Estimates from a network trained on simulations:

We ran ML-PBEsol+U on Hg2MnSi2O7 [P-421m] and found that its electronic permittivity is 3.88.
When ordered Ba<sub>0.5</sub>Ca<sub>0.5</sub>MgI<sub>2</sub>Cl<sub>2</sub> [P-1, no. 2] is calculated with ML-DFT-HSE06, the electronic permittivity is 3.18.
We ran ML-DFT-r2SCAN on RuOsSi3 [Pbcn] and found that its electronic permittivity is 17.7.
We ran ML-r2SCAN+U and HSE06 on Mg<sub>2</sub>AlNbO<sub>6</sub> [Pna2<sub>1</sub>, no. 33] and found that its electronic permittivity is 3.65.